# ML estimates for real and hypothetical materials (not first-principles results)

We ran ML-r2SCAN+rVV10 on amorphous tantalum zirconium silicon oxide (Zr/(Ta+Zr+Si) = 0.11, Si/(Ta+Zr+Si) = 0.1) (remark: a learned potential made the glass) and found that its elastic modulus is 91 GPa.

We ran ML-r2SCAN+U on MgZnNi4O8 (C2/m) and found that its conduction-band effective mass is 1.17 m_e.

When BaCaTi2O6 (Amm2) is calculated with ML-hybrid DFT (HSE06), the ion-clamped dielectric constant is 4.41.

When Mg₁₅Pt₄Al (P4/mmm) is calculated with ML-DFT (r2SCAN), the modulus of rigidity is 30.4 GPa.

When Li₃La₃W₂O₁₂ (Ia3̄d) is calculated with ML-DFT (r2SCAN), the static k value is 20.2.

We ran ML-DFT (r2SCAN) on Li₂DyAgBi₂Pd₅ (P3̄m1) and found that its bulk modulus B0 is 92 GPa.

When a N vacancy defect (Vac_N) in C₁₄H₈AgN₅ (C2/c) is calculated with ML-hybrid DFT (HSE06) (remark: further charges may be stable), the transition level ε(+/0) measured from the VBM is 0.17 eV.

When a film of AlLuO₃ on ML WS₂ is calculated with ML-r2SCAN with hybrid band edges (remark: a learned potential made the glass; this method failed a lab check), the electron barrier from WS₂ into AlLuO₃ is 2.50 eV.

We ran ML-r2SCAN+rVV10 on amorphous zirconium silicon strontium oxide (Si/(Zr+Si+Sr) = 0.16, Sr/(Zr+Si+Sr) = 0.14) (remark: a learned potential made the glass) and found that its energy of formation is -3.52 eV per atom.

We ran ML-DFT (r2SCAN) on Sr₂ScNbS₆ (C2/m) and found that its ion-clamped dielectric constant is 9.7.

When Cu3WO3F3 (R3) is calculated with ML-DFT (r2SCAN), the static k value is 16.2.

When LaPd2Cu (Pmma) is calculated with ML-DFT (r2SCAN), the Drude plasma energy ħΩ_p is 3.46 eV.

When Cd₄TeSe₃ (Pmn2₁) is calculated with ML-hybrid DFT (HSE06), the predicted energy band gap is 1.50 eV.

When Sr3GaRhO6 (R-3c) is calculated with ML-DFT (r2SCAN), the conduction-band effective mass is 0.46 m_e.

When the (001) surface of Sc2Hf5O13 (P-1) (from the bulk band edges) is calculated with ML-hybrid DFT (HSE06), the E_vac − E_VBM is 7.74 eV.

We ran ML-DFT (r2SCAN) on a (0001) slab of Sc₂AlB₆ (P6/mmm) and found that its electron work function is 4.49 eV.

When amorphous aluminum gallium tantalum oxide (Ga/(Al+Ga+Ta) = 0.3, Ta/(Al+Ga+Ta) = 0.09) is calculated with an ML model of a learned potential, the mass density is 3.99 g/cc.

We ran ML-r2SCAN+rVV10 on Be3Bi2P4 (Cm) and found that its modulus of rigidity is 39.3 GPa.

We ran ML-DFT (r2SCAN) on Ca₁₈InV₁₁O₄₈ (Cm) and found that its formation energy from the elements is -3.02 eV per atom.

We ran ML-r2SCAN with HSE06 band edges on a Pt₃Sn/ZnO (101̄0) Schottky contact (remark: this method failed a lab check) and found that its n-type barrier height is 0.19 eV.

When Ni with As in solid solution (900 K) is calculated with ML-DFT (r2SCAN), the free energy change per solute atom on segregation from the bulk to grain boundaries is -0.61 eV.

We ran ML-DFT (r2SCAN) on Ba2MgCu (Cmcm) and found that its Drude plasma energy ħΩ_p is 2.72 eV.

When a-SiS (atomic ratio Si:S = 25:75) is calculated with ML-r2SCAN+D3 (remark: a learned potential made the glass), the ΔEf is -0.48 eV per atom.

We ran ML-DFT (LDA) on a neutral N vacancy defect (Vac_N) in LaAuN (Fmmm) (N-rich) and found that its formation enthalpy is 1.16 eV.

We ran ML-DFT (r2SCAN) on NdGd₃Au₁₂O₂₄ (P1̄) and found that its static k value is 11.5.

When Tl on B's site in Tl2B4O7 (P-1) (in the growth that favours it most) is calculated with ML-r2SCAN with HSE06 band edges (remark: further charges may be stable), the energy of defect formation with the Fermi level at the gap centre is 1.78 eV.

When the (0001) surface of GeBrF (R3m) is calculated with ML-DFT (r2SCAN), the specific surface energy is 0.03 J/m².

When a (1 3̄ 1) slab of Hf₃Ti₃Ni₁₀Sn₁₀Ge₂Pd₂ (P1̄) is calculated with ML-DFT (r2SCAN), the specific surface energy is 1.52 J/m².

When ThTiS2F4 (Pm) is calculated with ML-DFT (r2SCAN), the hole mass is 1.17 m_e.

We ran ML-r2SCAN with HSE06 band edges on Dy on Zn's site in ZnP2S6 (C2/c) (remark: further charges may be stable; 4f levels left out) and found that its transition level ε(+/0) measured from the VBM is 1.57 eV.

When a (1 5 1) slab of Be₄ZnGe₅As₃P₇ (Cmcm) (from the bulk band edges) is calculated with ML-hybrid DFT (HSE06), the E_vac − E_VBM is 5.38 eV.

When YCoGa₅ (P6₃22) is calculated with ML-DFT (r2SCAN), the modulus of rigidity is 62 GPa.